Surrogate-model predictions

hexagonal AlB2 (10-11)/hexagonal SrAg5 (10-10) interface / estimated r²SCAN+rVV10 / ideal work of separation 1.68 J m-2
cubic K2Pt (110)/SiC (110) [F-43m] interface / estimated r²SCAN+rVV10 / ideal work of separation 1.54 J m-2